A fitted model's guesses for materials that may not exist

ML-r²SCAN run on SrNaAlF6 (space group P-31c, #163) (remark: without LO-TO splitting) finished: top optical phonon = 629 cm⁻¹
ML-r²SCAN+rVV10 run on stannite-type Cu2CdSnTe4(101) grown on B2 LiTl(110) (remark: this method failed a lab check) finished: work of separation = 1.02 J/m²
an ML model of the study of a defect (r²SCAN, against HSE06's band edges) run on wurtz-stannite Cu2ZnSiS4, Au_Cu center (remark: further charges may be stable) finished: defect's formation energy in mid-gap, under the growth that favours it = 0.66 eV
ML-r²SCAN with HSE06 band edges run on BiGaTeO6 (space group P312, #149), Ca_Ga center, under the most favorable growth conditions for the defect (remark: further charges may be stable) finished: formation energy with Fermi level in mid gap = 0.99 eV
ML-RPBE run on Si (space group Fm-3m, #225), (111) slab finished: adsorption energy of C by RPBE = 2.87 eV
ML-r²SCAN run on largely disordered WSr deposited on a-HfO2 (remark: a learned potential made the glass) finished: unrelaxed work of separation = 3.04 J/m²
ML-HSE06 + spin-orbit coupling run on InxGa1−xAs (x = 0.75)/Al0.5Ga0.5As0.625Sb0.375 (substrate: InP(110)) (remark: this method failed a lab check) finished: hole barrier from the first layer into the second = -0.04 eV
ML-r²SCAN run on OsPd on amorphous ZrO2 (remark: a learned potential made the glass) finished: unrelaxed work of separation = 1.31 J/m²